All results below come from a machine-learned surrogate that estimates what the named method would give; none is a calculation or measurement. Some random noise has been added.

For reference, the surrogate HSE06 neutral binding energy (referenced to the two isolated neutral defects, positive if pairing is favoured) for one Ti atom in place of a host In atom as a nearest neighbour of the P vacancy in InP (F-43m) is 0.6 eV.
Checked the surrogate HSE06 interstitial-to-cluster binding energy for an extra Ni atom between lattice sites trapped by the vacancy-dopant cluster NV in Ge (Fd-3m) (remark: all defects neutral) and got about 2.73 eV.
With surrogate r2SCAN, the relaxed work of adhesion for Cu(111) on HfSiO4(101) (zircon structure) with B at a dose of 1.4e15 cm^-2 where the two meet (remark: not checked against measurements) is about 0.7 J/m².
Note that the surrogate r2SCAN+rVV10 relaxed work of separation (impurity left on the energetically preferred surface) for Ti-ended 211 MAX-type Ti2GaC(0001) covered first with H at an areal density of 11.3 nm^-2 and then with Sn(100) (remark: this method has passed no lab check, and failed one on pairs that react) is about 0.5 J/m2.
Within the surrogate r2SCAN approximation, the interface segregation energy for a single Nb interstitial at the Y3Si5 (AlB2 type with ordered vacancies)/Ge(001) interface (remark: an idealized interface) takes the value about -1.7 eV.
If you need the total vacancy-dopant binding energy for a vacancy whose nearest neighbours include two In and one C in Ge (Fd-3m) (remark: all defects neutral), surrogate HSE06 gives 2.1 eV.
Surrogate HSE06 puts the pair stabilization energy (energy saved by combining two neutral defects into a neutral complex) for Ge (Fd-3m) containing substitutional vanadium and an interstitial Co atom as nearest neighbours at 1.0 eV.
Question: For the Ca(111)/C-ended tungsten carbide-type WC(0001) junction incorporating a sheet density of 5.3e14 S atoms per cm² (remark: not checked against measurements), what is the relaxed work of separation (cost per unit area of detaching the film, with the impurity on the more favourable face) in surrogate r2SCAN? Answer: about 2.6 J/m².
Using surrogate r2SCAN, we find that the interface segregation energy (lowest-energy interface site minus semiconductor bulk site) for substitutional Bi on the Ge site sitting between the Zn film and the Ge(001) surface (remark: an idealized interface) is -1.5 eV.
Here the relaxed adhesion energy (work per area to split the interface, minimized over which surface keeps the impurity) for Ni(001) on TiN(001) (rock salt structure) with S at a dose of 1.2e15 cm^-2 trapped beneath the film (remark: this method has passed no lab check, and failed one on pairs that react) is given by surrogate r2SCAN+rVV10 as 1.5 J/m².
Within the surrogate r2SCAN approximation, the segregation energy (dopant energy at the best interface site minus that inside the semiconductor) for interstitial Ru at the interface between WSi2 and SiGe(001) (remark: an idealized interface) takes the value -2.4 eV.
The surrogate r2SCAN value of the interfacial segregation energy (energy at the preferred interface site, taking the semiconductor interior as zero) for a substitutional Ga atom at the interface that Ge(001) forms with amorphous TiO2 (remark: an idealized interface; a learned potential made the glass) is about -0.5 eV.
The table lists the surrogate HSE06 total neutral-cluster binding energy for a vacancy decorated with two P and one Sb on adjacent substitutional sites in Si (Fd-3m) as about 4.8 eV.
